| Formula | Space group | Case | Method | Result |
|---|---|---|---|---|
| tetragonal Y$_{8}$Nb$_{4}$Ga$_{16}$Co$_{3}$Ni$_{9}$ | P-4m2, No. 115 | - | ML-r2SCAN meta-GGA | C44 68.0 GPa |
| monoclinic HfSnS$_{3}$ | P2$_{1}$/c, No. 14 | 300 K | ML-r2SCAN+rVV10 | frequency at 50% cumulative lattice thermal conductivity 30.9 1/cm |
| Y7SnMo6As3S10 | C2/m | - | ML-r2SCAN meta-GGA | Debye sound velocity v$_{D}$ 3.12 km/s |
| tetragonal Ba$_{3}$SnO$_{5}$ | I4/mcm, No. 140 | - | ML-r2SCANh | crystallographic density D$_{x}$ 6.14 g/cc |
| Cu2Mn(AsO4)2 | P-1 | - | ML-r2SCAN+U | C11 164 GPa |
| tetragonal Li$_{2}$CdI$_{4}$ | I-4, No. 82 | - | ML-r2SCAN+rVV10 | hole effective mass m$_{h}$* in the (001) plane 1.78 m_e |
| tetragonal K$_{2}$LiBr$_{5}$ | I4mm, No. 107 | - | ML-HSE06 hybrid DFT | predicted energy gap including spin-orbit interaction 2.36 eV |
| monoclinic Na$_{2}$Bi$_{2}$PtO$_{6}$ | C2/m, No. 12 | - | ML-r2SCAN shifted to the HSE06 gap | optical absorption edge at 1 μm⁻¹ (direct transitions only) 3.01 eV |
| triclinic Y$_{12}$Al$_{6}$NiSb$_{4}$ | P1, No. 1 | - | ML-r2SCAN meta-GGA | transverse speed of sound 2.81 km/s |
| trigonal CaAg$_{2}$(CO$_{3}$)$_{2}$ | P-3, No. 147 | - | ML-r2SCAN+rVV10 and r2SCAN | electron polaron mass 1.26 m_e |
| rhombohedral NiPu$_{7}$S$_{6}$ | R-3, No. 148 | - | ML-r2SCAN meta-GGA | volume 22.0 Å^3/atom |
| triclinic InSiSnAs$_{4}$P$_{3}$ | P-1, No. 2 | - | ML-r2SCAN+rVV10 | predicted E$_{g}$ (direct) 0.97 eV |